Nb0.83P0.17 amorphous alloy was studied in ML-r2SCAN (remark: a learned potential made the glass), where its density equals 7.78 g/cm³.

Within ML-r²SCAN with HSE06 band edges, P on S's site in Ag2HgGeS4 (Pc) (in the growth that favours it most) (remark: further charges may be stable) is found to have a formation energy with Fermi level in mid gap of 1.23 eV.

Within ML-r2SCAN, the (121) facet of ordered Ba0.5Sr0.5Ga2 (#71) is found to have a surface energy of 0.75 J/m².

Within ML-r2SCAN, the (113) surface of Tb2Pd5Bi2 (P4/mmm) is found to have a work function of 3.96 eV.

Ni4Zr2TiSb4 (#111) was studied in ML-r2SCAN, where its shear modulus equals 68 GPa.

Within ML-r2SCAN, the (111) facet of Ti5Hf4Ba6O24 (#8) is found to have a surface energy of 1.19 J/m².

Within ML-r²SCAN+U, Ra2NiP2O8 (#14) (remark: without LO-TO splitting) is found to have a top optical phonon of 1126 cm⁻¹.

Within ML-r²SCAN+rVV10, a-Al0.72Hf0.15Zr0.13O1.64 (remark: a learned potential made the glass) is found to have a Young's modulus of 155 GPa.

Within ML-r²SCAN+U, Lu4O5 (P1) is found to have a mean electron mass of 0.59 electron masses.

Within ML-r²SCAN+rVV10, the tetragonal Hf3Te2(001)/rhombohedral RbLaO2(10-14) interface, lattice match 2 (remark: this method failed a lab check) is found to have a work of separation of 0.35 J/m².

Within ML-r2SCAN, Al2CuPS2 (#119) (remark: without LO-TO splitting) is found to have a top optical phonon of 493 cm⁻¹.

β-In0.5Ga1.5O3/β-Al0.75In0.5Ga0.75O3 on β-In0.25Ga1.75O3(−201) was studied in an ML model of a dielectric-dependent hybrid + spin-orbit coupling (remark: this method failed a lab check), where its hole barrier from the first layer into the second equals 0.04 eV.

SnGa5In3ZnTlN11 (#2) (temperature: 300) was studied in ML-r2SCAN, where its mean lattice thermal conductivity with one isotope of each element at 300 K by the Boltzmann equation in r2SCAN equals 33 W/(m K).

the cubic ThO2(111)/trigonal La2O2Se(0001) interface was studied in ML-r²SCAN+rVV10 (remark: this method failed a lab check), where its work of separation equals 2.01 J/m².

The (111) facet of MoCu6O8 (#225) was studied in ML-r2SCAN, where its adsorption energy of OH by r2SCAN equals 0.02 eV.

Within ML-r2SCAN, the (112) facet of HgSr7Te7 (#129) (from the bulk band edges) is found to have an ionization potential of 4.16 eV.